Machine-learning estimates, not calculations

formula	theory	remark	W_sep [J m-2]
film of Cmcm NiB(010) on C2/m Ga4GeO8(001)	ML-estimated r2SCAN+rVV10	this method failed a lab check: work of separation	1.38
film of I-42d CuPN2(110) on P2_1/c Ba2TiO4(001)	ML-estimated r2SCAN+rVV10	-	1.37
rutile-type SiO2(110)–Y(0001) interface	ML-estimated r2SCAN+rVV10	this method failed a lab check: a work of adhesion's change between two substrates	2.08
film of I4/mcm TiSb2(101) on P4/nmm ZrS(001)	ML-estimated r2SCAN+rVV10	-	0.71
P4132 Nb3Al2C(110) on Fd-3m C(110)	ML-estimated r2SCAN+rVV10	this method failed a lab check: work of separation	4.29
film of P6/mmm HfB2(0001) on Fm-3m Au(111)	ML-estimated r2SCAN+rVV10	-	4.26
Pm-3m NbO(100) on Fm-3m Al(100)	ML-estimated r2SCAN+rVV10	-	2.96
film of Pm-3m LaSn3(100) on P6_3/mmc YSF(0001)	ML-estimated r2SCAN+rVV10	this method failed a lab check: work of separation	0.92
Li-terminated LiAlO2(101)–Ce(111) interface	ML-estimated r2SCAN+rVV10	this method failed a lab check: a work of adhesion's change between two substrates	1.14
film of I-42d CdSiAs2(101) on Pca2_1 PtGeSe(010)	ML-estimated r2SCAN+rVV10	-	0.55
P6/mmm YCu5(10-10) on I4/mcm Co2B(110)	ML-estimated r2SCAN+rVV10	-	3.73
film of Fm-3m NbC(100) on P-6m2 WC(10-10)	ML-estimated r2SCAN+rVV10	-	2.65
film of Pnma Ni2Si(101) on Fdd2 Au2O3(110)	ML-estimated r2SCAN+rVV10	this method failed a lab check: work of separation	4.65
Im-3m Ra(100) on P63/mmc Ti3SiC2(0001)	ML-estimated r2SCAN+rVV10	-	1.85
film of P2_13 CoSi(100) on P6_3mc BeO(10-10)	ML-estimated r2SCAN+rVV10	this method failed a lab check: work of separation	0.9
film of Pnma Ni2Si(001) on Pca2_1 ZrO2(110)	ML-estimated r2SCAN+rVV10	this method failed a lab check: work of separation	2.51